Surrogate-model predictions

According to surrogate r2SCAN+rVV10, a β-W(100)/cubic Lu₂Ti₂O₇(100) stack (remark: this method failed a lab check: work of separation) has a W_sep of 2 J/m².
According to surrogate r2SCAN+rVV10, I-4 Zr3Te(110) on Pm-3m LiTl(110) has a W_sep of 2.3 J/m².
According to surrogate r2SCAN+rVV10, a cubic TaC(100)/hcp Os(0001) stack has a W_sep of 3.6 J/m².
According to surrogate r2SCAN+rVV10, a B2 HoRh(111)/bcc Ta(100) stack has a W_sep of 4.3 J/m².
At the surrogate r2SCAN+rVV10 level, a cubic LuS(100)/cubic NaCl(110) stack (remark: this method failed a lab check: work of separation) shows a W_sep of 0.5 J/m².
At the surrogate r2SCAN+rVV10 level, an orthorhombic Pd₇Se₄(110)/tetragonal CoSn₂(100) stack shows a W_sep of 2.3 J/m².
At the surrogate r2SCAN+rVV10 level, a tetragonal Sm₂O₂Te(103)/orthorhombic LaYO₃(100) stack shows a W_sep of 1.3 J/m².
According to surrogate r2SCAN+rVV10, a fcc Ag(111)/orthorhombic RuSb₂(010) stack (remark: this method failed a lab check: work of separation) has a W_sep of 1.4 J/m².
At the surrogate r2SCAN+rVV10 level, a hexagonal Tb(101̄1)/trigonal BaMg₂Bi₂(0001) stack (remark: this method failed a lab check: work of separation) shows a W_sep of 1.6 J/m².
At the surrogate r2SCAN+rVV10 level, a hexagonal Ni₃N(101̄1)/cubic SrSe(100) stack (remark: this method failed a lab check: work of separation) shows a W_sep of 1.4 J/m².
At the surrogate r2SCAN+rVV10 level, a cubic LaPd₃(111)/orthorhombic GeSe(100) stack (remark: this method failed a lab check: work of separation) shows a W_sep of 1.4 J/m².
According to surrogate r2SCAN+rVV10, a rhombohedral RbTmO₂(101̄4)/trigonal BeF₂(101̄1) stack has a W_sep of 0.8 J/m².
According to surrogate r2SCAN+rVV10, a monoclinic Nb₂Se₃(101̄)/rhombohedral AlF₃(101̄4) stack (remark: this method failed a lab check: work of separation) has a W_sep of 0.3 J/m².
According to surrogate r2SCAN+rVV10, NiAl(110) on a Mo₂C(110) substrate (remark: this method has passed no lab check, and failed one on pairs that react) has a W_sep of 3.4 J/m².
At the surrogate r2SCAN+rVV10 level, P63/mmc Ti2GaC(0001) on Pm-3m NbIr3(100) shows a W_sep of 6.4 J/m².
At the surrogate r2SCAN+rVV10 level, I4/mcm Fe2B(001) on Pm-3m TmTl(100) shows a W_sep of 4.1 J/m².
At the surrogate r2SCAN+rVV10 level, an orthorhombic Cu₃Sn(100)/α-Ti₃AlC₂(0001) stack shows a W_sep of 3.7 J/m².
At the surrogate r2SCAN+rVV10 level, a tetragonal ZnF₂(100)/tetragonal Si₃Ge(112) [diamond structure (110)] stack shows a W_sep of 1.7 J/m².
At the surrogate r2SCAN+rVV10 level, I4/mmm HfH2(112) on I4/mmm Pt2Si(101) shows a W_sep of 2.7 J/m².
At the surrogate r2SCAN+rVV10 level, Sr(001) on an Al-terminated LiAlO₂(101) substrate (remark: this method failed a lab check: a work of adhesion's change between two substrates) shows a W_sep of 1.6 J/m².
According to surrogate r2SCAN+rVV10, a cubic YZn(100)/orthorhombic V₃B₄(112) stack has a W_sep of 3.2 J/m².
At the surrogate r2SCAN+rVV10 level, Zn(0001) on a Li₃PO₄(010) substrate (remark: this method failed a lab check: a work of adhesion's change between two substrates) shows a W_sep of 0.5 J/m².
According to surrogate r2SCAN+rVV10, P4/nmm Ta2Se(001) on Pnma NiSi(001) has a W_sep of 0.9 J/m².
At the surrogate r2SCAN+rVV10 level, a rhombohedral MoB₂(101̄1)/tetragonal Sn(100) stack shows a W_sep of 2.5 J/m².
At the surrogate r2SCAN+rVV10 level, Ga(010) on a Ni₂Si(100) substrate (remark: this method has passed no lab check, and failed one on pairs that react) shows a W_sep of 2.7 J/m².
According to surrogate r2SCAN+rVV10, a tetragonal HfH₂(101)/orthorhombic Ag₂BaSnSe₄(010) stack (remark: this method failed a lab check: work of separation) has a W_sep of 1.3 J/m².
According to surrogate r2SCAN+rVV10, a hexagonal perovskite Ba₅Ta₄O₁₅(0001)/cubic Rb₂Se(111) stack has a W_sep of 0.9 J/m².
According to surrogate r2SCAN+rVV10, a fcc Ni(100)/tetragonal ZnF₂(101) stack (remark: this method failed a lab check: work of separation) has a W_sep of 1 J/m².
According to surrogate r2SCAN+rVV10, a C15 PrMg₂(100)/cubic MgAg(100) stack has a W_sep of 2 J/m².
According to surrogate r2SCAN+rVV10, a fluorite-type NiSi₂(111)/cubic Ca(100) stack has a W_sep of 2.3 J/m².
At the surrogate r2SCAN+rVV10 level, Fm-3m Ni(100) on I-42d CuPN2(110) (remark: this method failed a lab check: work of separation) shows a W_sep of 3 J/m².
According to surrogate r2SCAN+rVV10, a cubic LuNiSb(110)/cubic SrTiO₃(110) stack has a W_sep of 1.7 J/m².